Values estimated by a neural network for real and hypothetical materials (not calculations):

* HfCO4 (I41/amd), (110) surface, from the bulk band edges: ML-DFT-HSE06 ionization potential (IP) 9.3 eV
* HgBaGeSe₄ (#6), (100) surface plane, from the bulk band edges: ML-r2SCAN+rVV10 ionization potential (IP) 5.7 eV
* Mg₃S₄ (#164), (0001) surface plane, from the bulk band edges: ML-r2SCAN+rVV10 ionization potential (IP) 6.6 eV
* VAgTeO₅ (#14), (011) surface plane, from the bulk band edges: ML-DFT-r2SCAN ionization potential (IP) 6.6 eV
* NaLiP6 (P42/mbc), (110) surface, from the bulk band edges: ML-DFT-HSE06 ionization potential (IP) 4.7 eV
* WRb₂S₄ (#62), (100) surface plane, from the bulk band edges: ML-r2SCAN+rVV10 ionization potential (IP) 5.3 eV
* Hg₂Sb₄Se₃N₂ (#7), (110) surface plane, from the bulk band edges: ML-DFT-HSE06 ionization potential (IP) 5.1 eV
* Ca3Ga3N5 (P-1), (10-1) surface, from the bulk band edges: ML-DFT-HSE06 ionization potential (IP) 3.8 eV